Within ML-r2SCAN meta-GGA, Cs3Na2Cl5 (Immm) is found to have an ion-clamped dielectric constant (r²SCAN) of 2.4.

Within ML-r2SCAN meta-GGA, La3TbO6 (R-3) is found to have an ion-clamped dielectric constant (r²SCAN) of 3.9.

Rb2P2S6 (P21/m) was studied in ML-r2SCAN meta-GGA, where its high-frequency relative permittivity equals 3.7.

Mn2MgF4 (Cmmm) was studied in ML-r2SCAN meta-GGA, where its high-frequency relative permittivity equals 2.5.

Ba3SrCa2W2O12 (P1) was studied in ML-r2SCAN meta-GGA, where its high-frequency relative permittivity equals 4.1.

Within ML-HSE06 hybrid DFT, SnNbReO6 (I-4) is found to have a high-frequency relative permittivity of 7.4.

Within ML-r2SCAN meta-GGA, Zn2Sn2Sb3As (C2) is found to have an ion-clamped dielectric constant (r²SCAN) of 17.

Zn4Te2SeS (I-4) was studied in ML-r2SCAN meta-GGA, where its ion-clamped dielectric constant (r²SCAN) equals 7.0.

MgBe5Si3N8 (Cc) was studied in ML-r2SCAN meta-GGA, where its ion-clamped dielectric constant (r²SCAN) equals 4.2.

SrZnNiF6 (P-31c) was studied in ML-HSE06 hybrid DFT, where its high-frequency relative permittivity equals 2.1.

Within ML-r2SCAN meta-GGA, Mg2Si2SbP3 (C2) is found to have an ion-clamped dielectric constant (r²SCAN) of 9.

Within ML-HSE06 hybrid DFT, Ba6SbAs3 (P21/m) is found to have a high-frequency relative permittivity of 7.7.

Within ML-HSE06, on the structure from r2SCAN, Gd2(CN2)3 (R-3c) is found to have an optical dielectric constant ε_∞ calculated with HSE06 of 3.4.

natisite-type Li2TiSiO5 was studied in ML-HSE06 hybrid DFT, where its high-frequency relative permittivity equals 3.2.

Within ML-HSE06 hybrid DFT, Ca5Nb3O12F (P63/m) is found to have a high-frequency relative permittivity of 3.1.

Within ML-r2SCAN meta-GGA, Na2Y3BO4N2 (P63/mmc) is found to have an ion-clamped dielectric constant (r²SCAN) of 3.7.